1. RbZr2(AsO4)3 (space group Pbam), at 300 K: ML-r²SCAN κL along c 1.00 W/mK